Estimates from a network trained on simulations for materials that may not exist.

Q: What does ML-r²SCAN with HSE06 band edges give for Se vacancy in RaIn4Se7 in Pmn21 (in the growth that favours it most) (remark: further charges may be stable)?
A: The formation energy with the Fermi level at midgap is 0.75 eV.

Task: estimate the ML-DFT-PBEsol result for Sc<sub>4</sub>Hf<sub>4</sub>C<sub>7</sub> in No. 10.
Answer: predicted band-gap energy 0.00 eV

Q: What does ML-DFT-r2SCAN give for a neutral N vacancy in Hf<sub>5</sub>Ga<sub>5</sub>N<sub>8</sub> in No. 166 (N-rich)?
A: The ΔE<sub>f</sub> is 2.09 eV.

Task: estimate the ML-DFT-r2SCAN result for VBeSi in No. 62.
Answer: plasma energy 2.50 eV

Q: What does ML-r²SCAN+rVV10 give for the (110) AISe surface in No. 122?
A: The ionization energy is 5.82 eV.

Task: estimate the ML-r²SCAN+rVV10 result for NaLiTlBr3 in P21/m.
Answer: predicted band-gap energy 3.89 eV

Q: What does ML-DFT-r2SCAN give for Ca5Ir2Sb in I4/mcm?
A: The predicted band-gap energy is 0.00 eV.

Task: estimate the ML-DFT-r2SCAN result for the (100) surface of SrHfSnS5 in Cmc21.
Answer: ionization energy 5.86 eV

Task: estimate the ML-r²SCAN+rVV10 result for cubic PrH<sub>2</sub> (110)/B2 TmTl (100) (remark: this method failed a lab check).
Answer: work of separation per unit area 1.83 J/m²

Task: estimate the ML-DFT-r2SCAN result for Na<sub>2</sub>MgSnSe<sub>4</sub> in No. 121.
Answer: predicted band-gap energy 2.03 eV

Task: estimate the ML-DFT-r2SCAN result for CaHfIr6 in P1.
Answer: plasma energy 3.06 eV

Q: What does ML-r²SCAN+rVV10 give for H<sub>3</sub>C<sub>7</sub>Cl<sub>6</sub> in No. 14?
A: The enthalpy of formation is -0.10 eV/atom.

Task: estimate the ML-r²SCAN+rVV10 result for amorphous 33.1In<sub>2</sub>O<sub>3</sub>-49.6ZnO-17.3La<sub>2</sub>O<sub>3</sub> (mol%) (remark: a learned potential made the glass).
Answer: elastic modulus (E) 92 GPa

Task: estimate the ML-DFT-r2SCAN result for Y<sub>2</sub>Cd<sub>6</sub>GaFeO<sub>12</sub> in No. 2.
Answer: predicted band-gap energy 1.07 eV

Task: estimate the ML-DFT-r2SCAN result for Sr<sub>3</sub>Ca<sub>5</sub>Mg<sub>10</sub>Sb<sub>12</sub> in No. 164.
Answer: bulk modulus K 41.3 GPa

Q: What does ML-r²SCAN with HSE06 band edges give for Pb vacancy in PbZrO3 in Imma (remark: further charges may be stable)?
A: The (0/+) donor level above the valence band is 0.43 eV.

Q: What does an ML model of the study of a defect (r²SCAN, against HSE06's band edges) give for Cl on S's site in AgBS2 in I-42d (remark: further charges may be stable)?
A: The defect formation energy at mid-gap under the most favorable growth conditions is 2.01 eV.

Q: What does ML-r²SCAN+rVV10 give for ReH<sub>12</sub>C<sub>8</sub>O<sub>6</sub> in No. 2 (remark: without LO-TO splitting)?
A: The highest phonon wavenumber at q = 0 (without LO–TO splitting) is 3226 cm⁻¹.

Task: estimate the ML-HSEsol result for SrFeGeAs2P2 in Cmc21.
Answer: high-frequency relative permittivity 14.6

Task: estimate the ML-RPBE result for the (311) surface of Pb2V2O7 in Fd-3m.
Answer: RPBE-calculated nitrogen adsorption energy ΔE_N* 2.12 eV

Q: What does ML-r²SCAN+rVV10 with HSE06 band edges give for a Co vacancy in Cu<sub>2</sub>CoGeTe<sub>4</sub> in No. 121 (at the chemical potential limit most favorable to the defect) (remark: further charges may be stable)?
A: The formation energy with the Fermi level at midgap is 0.54 eV.

Q: What does ML-DFT-HSE06 give for Mg on In's site in HgIn4P4S in R3m (remark: further charges may be stable)?
A: The (-/0) acceptor level above the valence band is 0.02 eV.

Q: What does ML-DFT-HSE06 give for the (210) surface of ThRhP in F-43m (from the bulk band edges)?
A: The ionization energy is 3.77 eV.

Q: What does ML-DFT-r2SCAN give for the (110) NbMnCo<sub>2</sub> surface in No. 225?
A: The surface energy γ is 2.46 J/m².